Values estimated by a neural network for possibly hypothetical materials (not simulated directly):

P2/c ScTaO4(110) on top of I41/amd HfSiO4(110)
functional: ML-r2SCAN+rVV10 with HSE06 band edges
valence offset (film less substrate): 0.5 eV

I-42d AgAlS2(101) on top of P-3m1 CaMg2As2(10-11)
functional: ML-r2SCAN+rVV10 with HSE06 band edges
valence offset (film less substrate): -1.4 eV

Pm-3m KMnF3(100) on top of Pm-3m SrTiO3(100)
functional: ML-r2SCAN+rVV10 with HSE06 band edges
valence offset (film less substrate): 0.2 eV

Fm-3m GeTe(100) on top of I4/mcm KN3(001)
functional: ML-r2SCAN+rVV10 with HSE06 band edges
valence offset (film less substrate): 2.8 eV

Fm-3m BaF2(111) on top of I41/amd LuVO4(100)
functional: ML-r2SCAN+rVV10 with HSE06 band edges
valence offset (film less substrate): -1.6 eV

F-43m InSb(110) on top of Cmc21 Si2N2O(110)
functional: ML-r2SCAN+rVV10 with HSE06 band edges
valence offset (film less substrate): 2.2 eV

Pm-3m LaAlO3(110) on top of P-3m1 CaMg2As2(0001)
functional: ML-r2SCAN+rVV10 with HSE06 band edges
valence offset (film less substrate): -3.8 eV

R-3 ZnGeO3(0001) on top of Fm-3m BaS(100)
functional: ML-r2SCAN+rVV10 with HSE06 band edges
valence offset (film less substrate): -1.9 eV